ML-r²SCAN+rVV10 with HSE06 band edges predicts that CoAl(110)/Sr-terminated SrHfO3(010) (orthorhombic perovskite structure) has an n-type Schottky barrier of 2.54 eV. an ML model of a learned potential gives amorphous As26Ge27Se32Te15 a dens. of 4.64 g/cc. ML-r²SCAN gives Bi4Pd2Rh in C2/m, monoclinic a shear modulus G of 27.2 GPa. ML-r²SCAN gives a dilute solid solution of manganese in Al a heat of solution with respect to the pure elemental solute of -0.61 eV. ML-r²SCAN+rVV10 gives Pd(110)/1L BiOBr a work of adhesion W_adh for rigid separation of 0.84 J m⁻². ML-r²SCAN+U predicts that Cu5Fe5Sc6Zr4O30 in C2/c, monoclinic (remark: without LO-TO splitting) has a highest-frequency Γ mode without LO–TO splitting of 729 cm^-1. ML-HSE predicts that LaSbOSe2 in P4/nmm, tetragonal has an estimated E_gap of 0.21 eV. ML-r²SCAN gives Cu3Pd4Y in P4/mmm, tetragonal a free-carrier plasma frequency of 4.20 eV. ML-r²SCAN with HSE06's shift gives amorphous tin-selenium-sulfur (18 at.% Sn, 55 at.% Se and 27 at.% S) (remark: a learned potential made the glass; this method failed a lab check) an estimated Tauc band gap of 1.40 eV. ML-r²SCAN gives ZnNa2SiSe4 in I-4, tetragonal a shear modulus G of 9.0 GPa. ML-r²SCAN+rVV10 predicts that the (0001) surface of Zr3Be2Ga3 in P63/mcm has a surface energy per unit area of 2.16 J m⁻². ML-r²SCAN+rVV10 predicts that the (310) surface of Y5In4S in I4/m has a work function Φ of 3.65 eV.